compound; system; method; remark; result
zinc-blende ZnTe; oxygen substitutional on tellurium (O_Te); ML-DD-RSH-CAM; further charges may be stable; transition level above valence band (0/-1) 1.90 eV
C-type samaria; -; ML-DFT (r2SCAN); -; static permittivity 13.6